Approximate values from a learned model (not simulated directly):

Within ML-r2SCAN, Pd9CuAg2 (C2) is found to have a bulk modulus of 167 GPa.
Within ML-r2SCAN, Ba2CaGe2OS6 (C2) is found to have a bulk modulus of 39 GPa.